Crystal; Symmetry; Method; Ionisation energy [eV]
CsI₆IrPd (0001); P312; ML-r2SCAN meta-GGA; 4.32